PrNi2 (Fd-3m), (311) surface | ML-DFT (r2SCAN) | workfunction 3.0 eV